| Formula | Method | Remark | Effective work function [eV] |
|---|---|---|---|
| HfV on amorphous HfO2 | ML-DFT (r2SCAN) | a learned potential made the glass; this method failed a lab check | 3.55 |